Surrogate-model predictions:

When Hf₃Rh₅ on diamond(001) is calculated with ML-r2SCAN with HSE06 band edges (remark: this method failed a lab check), the electron barrier is 4.32 eV.

We ran ML-HSE06 on trigonal CuBAsO₆ in #163 and found that its estimated band gap is 0.89 eV.

We ran ML-r2SCAN+rVV10 on amorphous Ta₄₉Sn₂₁Si₃₀ (remark: a learned potential made the glass) and found that its Young's modulus is 133 GPa.

We ran ML-r²SCAN on the (21̄1̄1) surface plane of trigonal Ba₃Zr₃O₆(BO₃)₂ in #157 and found that its surface energy is 1.04 J/m².

We ran ML-r2SCAN+rVV10 with HSE06 band edges on bromine incorporated on the selenium sublattice in trigonal SnSe₂ in #164 (remark: further charges may be stable) and found that its transition level above valence band (+1/0) is 1.28 eV.

When rhombohedral Hf₂Ca₃W in #166 is calculated with ML-r²SCAN, the shear modulus is 22.6 GPa.

We ran ML-r2SCAN with HSE06 band edges on chlorine incorporated on the oxygen sublattice in trigonal CsScMo₂O₈ in #164 (remark: further charges may be stable) and found that its transition level above valence band (+1/0) is 3.76 eV.

When ZrAg2Sn3H6Rh2 in P-43m is calculated with ML-HSE06, the estimated band gap is 0.00 eV.

We ran ML-HSE06 on fluorine incorporated on the oxygen sublattice in orthorhombic RbNa₂BO₃ in #59 (remark: further charges may be stable) and found that its transition level above valence band (0/-1) is 4.54 eV.

We ran ML-r²SCAN on monoclinic Ca₁₁Sc₂Si₁₀ in #12 and found that its formation energy is -0.57 eV per atom.

We ran ML-r2SCAN+rVV10 on bilayer TaSe₂I₂ (space group 12) (remark: this method failed a lab check) and found that its work of separation is 0.233 J/m².

When LiVO2 in Cmc21 is calculated with ML-HSE06, the static dielectric constant is 13.5.

When amorphous Si46Ta29Zr25 oxide is calculated with ML-r2SCAN+rVV10 (remark: a learned potential made the glass), the Young's modulus is 77 GPa.

We ran ML-r2SCAN with HSE06 band edges on Cr3Ge on H-terminated diamond(110) (remark: this method failed a lab check) and found that its electron barrier is 4.91 eV.

We ran ML-r²SCAN on triclinic MnZn₂Pt₃Rh₆ in #1 (remark: without LO-TO splitting) and found that its highest zone-center phonon is 245 cm⁻¹.

We ran an ML model of a dielectric-dependent hybrid with spin–orbit coupling on KTaO3/Ba0.5Ca0.5TiO3 on Sr0.5Pb0.5SnO3(001) (remark: this method failed a lab check) and found that its electron barrier from the first layer into the second is -0.15 eV.